Formula	Functional	Remark	Young's modulus E [GPa]
a-Te$_{0.87}$Nb$_{0.13}$O$_{2.065}$	ML-r2SCAN+rVV10	a learned potential made the glass	49.4
a-La$_{0.64}$Si$_{0.21}$Ba$_{0.15}$O$_{1.53}$	ML-r2SCAN+rVV10	a learned potential made the glass	69
amorphous titanium aluminum oxynitride (Ti0.54Al0.46O0.941N0.553)	ML-r2SCAN+rVV10	a learned potential made the glass	165
a-Sn$_{0.33}$In$_{0.27}$Mg$_{0.26}$Ta$_{0.14}$O$_{1.675}$	ML-r2SCAN+rVV10	a learned potential made the glass	118
a-Al$_{0.49}$Ti$_{0.24}$Ta$_{0.2}$Hf$_{0.07}$O$_{1.855}$	ML-r2SCAN+rVV10	a learned potential made the glass	133
a-SiPO$_{x}$N$_{y}$ (Si:P = 70:30, O:N = 80:20)	ML-r2SCAN+rVV10	a learned potential made the glass	86
amorphous Hf75Ti12Si8Ta5 oxide	ML-r2SCAN+rVV10	a learned potential made the glass	136
a-La$_{0.57}$Ti$_{0.26}$Hf$_{0.17}$O$_{1.715}$	ML-r2SCAN+rVV10	a learned potential made the glass	96
a-In$_{0.49}$Sn$_{0.41}$B$_{0.1}$O$_{1.705}$	ML-r2SCAN+rVV10	a learned potential made the glass	113
amorphous As4Ge6Te58S32	ML-r2SCAN+rVV10	a learned potential made the glass	17.9
a-Zr$_{0.67}$Ge$_{0.19}$Ti$_{0.14}$O$_{2}$	ML-r2SCAN+rVV10	a learned potential made the glass	123
a-Cr$_{0.21}$Si$_{0.09}$Se$_{0.7}$	ML-r2SCAN+rVV10	a learned potential made the glass	21.8
a-Al$_{0.52}$Hf$_{0.34}$Ta$_{0.14}$O$_{1.81}$	ML-r2SCAN+rVV10	a learned potential made the glass	145
a-Co$_{0.46}$Mo$_{0.12}$P$_{0.42}$	ML-r2SCAN	a learned potential made the glass; the modulus is about 15% above a fully relaxed glass's	173
a-Ta$_{0.71}$Ge$_{0.22}$Bi$_{0.07}$O$_{2.32}$	ML-r2SCAN+rVV10	a learned potential made the glass	82
a-Ge$_{0.59}$Te$_{0.13}$Se$_{0.28}$	ML-r2SCAN+rVV10	a learned potential made the glass	38.8